Estimates from a network trained on simulations for materials that may not exist

* BeB2C2 in Pm, interstitial H: an ML model of the study of a defect (r2SCAN, against HSE06's band edges) (remark: further charges may be stable) defect's formation energy in mid-gap, under the growth that favours it 1.67 eV
* GaAlF2 in I-42d, Ga on Al's site, in the growth that favours it most: ML-r2SCAN with HSE06 band edges (remark: further charges may be stable) formation energy with Fermi level in mid gap 0.34 eV
* MgCdTe2 in Pmn21, No. 31, substitutional Al impurity at the Mg site, at the allowed chemical potentials that minimize its formation energy: ML-r2SCAN+rVV10 with HSE06 band edges (remark: further charges may be stable) formation energy with Fermi level in mid gap 0.09 eV
* La2SiO5 in P21/c, O vacancy, in the growth that favours it most: ML-r2SCAN with HSE06 band edges (remark: further charges may be stable) formation energy with Fermi level in mid gap -0.13 eV
* SrTeO4 in Pbcn, No. 60, substitutional F impurity at the O site, at the allowed chemical potentials that minimize its formation energy: ML-r2SCAN with HSE06 band edges (remark: further charges may be stable) formation energy with Fermi level in mid gap 0.53 eV
* In4SiO8 in C2/m, In vacancy, in the growth that favours it most: ML-r2SCAN with HSE06 band edges (remark: further charges may be stable) formation energy with Fermi level in mid gap 4.26 eV
* PbZrO3 in Pbam, No. 55, H in an interstitial position: an ML model of the study of a defect (r2SCAN, against HSE06's band edges) (remark: further charges may be stable) defect's formation energy in mid-gap, under the growth that favours it 0.72 eV
* Rb2KTl3F6 in C2/m, No. 12, substitutional Ga impurity at the Tl site, at the allowed chemical potentials that minimize its formation energy: ML-r2SCAN with HSE06 band edges (remark: further charges may be stable) formation energy with Fermi level in mid gap 1.44 eV
* Ba8Sr4Mg3O15 in P2/m, No. 10, Na in an interstitial position: an ML model of the study of a defect (r2SCAN, against HSE06's band edges) (remark: further charges may be stable) defect's formation energy in mid-gap, under the growth that favours it 0.56 eV
* HgGa2Se2 in R-3m, No. 166, Ga-site vacancy, at the allowed chemical potentials that minimize its formation energy: ML-r2SCAN with HSE06 band edges (remark: further charges may be stable) formation energy with Fermi level in mid gap 1.57 eV
* Rb2AgAuBr6 in I4/mmm, No. 139, Au-site vacancy, at the allowed chemical potentials that minimize its formation energy: ML-r2SCAN+rVV10 with HSE06 band edges (remark: further charges may be stable) formation energy with Fermi level in mid gap 1.19 eV
* Ag2CdSiSe3S in Cm, No. 8, substitutional Au impurity at the Si site: an ML model of the study of a defect (r2SCAN+rVV10, against HSE06's band edges) (remark: further charges may be stable) defect's formation energy in mid-gap, under the growth that favours it 1.74 eV
* In6AlAs7 in Pmn21, Sn on As's site, in the growth that favours it most: ML-r2SCAN with HSE06 band edges (remark: further charges may be stable) formation energy with Fermi level in mid gap 0.98 eV
* As4S3 in Pnma, As vacancy, in the growth that favours it most: ML-r2SCAN+rVV10 with HSE06 band edges (remark: further charges may be stable) formation energy with Fermi level in mid gap 1.45 eV
* CdTe in F-43m, No. 216, substitutional Sb impurity at the Te site: an ML model of the study of a defect (r2SCAN, against HSE06's band edges, with one trapped carrier's self-interaction removed) (remark: further charges may be stable) defect's formation energy in mid-gap, under the growth that favours it 0.61 eV
* Sr3AlSb3 in Cmce, No. 64, substitutional La impurity at the Sr site, at the allowed chemical potentials that minimize its formation energy: ML-r2SCAN+rVV10 with HSE06 band edges (remark: further charges may be stable) formation energy with Fermi level in mid gap 0.34 eV